{"compound": "Al3Ni2SbTe6S2", "space_group": "P1, triclinic", "method": "ML-r2SCAN+rVV10", "energy of formation [eV/atom]": -0.44}
{"compound": "ordered BaMg2As0.25P1.75", "space_group": "Ima2, orthorhombic", "method": "ML-r2SCAN+rVV10", "energy of formation [eV/atom]": -1.12}